## Bi2SiO5 (space group Cmc21), Ca on Bi's site
an ML model of the study of a defect (r²SCAN, against HSE06's band edges) results
remark: further charges may be stable
defect formation energy at mid-gap under the most favorable growth conditions: 0.37 eV

## Na2HgSnSe4 (space group Pmn21, #31), Sb_Sn defect, under the most favorable growth conditions for the defect
ML-r²SCAN+rVV10 with HSE06 band edges results
remark: further charges may be stable
defect formation energy at mid-gap: 0.18 eV

## KRbCl3F3 (space group Pbam, #55), Va_F defect
an ML model of the study of a defect (r²SCAN, against HSE06's band edges) results
remark: further charges may be stable
defect formation energy at mid-gap under the most favorable growth conditions: 0.88 eV

## Si2Hg3Ge2Se9 (space group P2, #3), H_i defect
an ML model of the study of a defect (r²SCAN, against HSE06's band edges) results
remark: further charges may be stable
defect formation energy at mid-gap under the most favorable growth conditions: 1.07 eV

## ordered InAs0.25P0.75 (space group P-43m, #215), O_P defect, under the most favorable growth conditions for the defect
ML-r²SCAN+rVV10 with HSE06 band edges results
remark: further charges may be stable
defect formation energy at mid-gap: 1.47 eV

## ordered Hg0.25Zn0.75Se (space group Pmn21, #31), Va_Zn defect, under the most favorable growth conditions for the defect
ML-r²SCAN+rVV10 with HSE06 band edges results
remark: further charges may be stable
defect formation energy at mid-gap: 1.11 eV

## SrZnPF (space group P4/nmm, #129), Zn_Sr defect, under the most favorable growth conditions for the defect
ML-r²SCAN with HSE06 band edges results
remark: further charges may be stable
defect formation energy at mid-gap: 2.73 eV

## MgSiAs2 (space group I-42d, #122), P_Si defect, under the most favorable growth conditions for the defect
ML-r²SCAN with HSE06 band edges results
remark: further charges may be stable
defect formation energy at mid-gap: 1.10 eV

## Ag2Ga2SeS3 (space group C2, #5), Ce_Ga defect
an ML model of the study of a defect (r²SCAN, against HSE06's band edges) results
remark: further charges may be stable
defect formation energy at mid-gap under the most favorable growth conditions: 1.77 eV

## TlCr2V3S8 (space group Cm, #8), Va_S defect, under the most favorable growth conditions for the defect
ML-r²SCAN with HSE06 band edges results
remark: further charges may be stable
defect formation energy at mid-gap: 1.41 eV

## Be2(BO3)Br (space group R-3c, #167), Si_B defect
an ML model of the study of a defect (r²SCAN, against HSE06's band edges) results
remark: further charges may be stable
defect formation energy at mid-gap under the most favorable growth conditions: 2.57 eV

## Er(OH)Se (space group R-3m, #166), S_H defect, under the most favorable growth conditions for the defect
ML-r²SCAN with HSE06 band edges results
remark: further charges may be stable
defect formation energy at mid-gap: 2.31 eV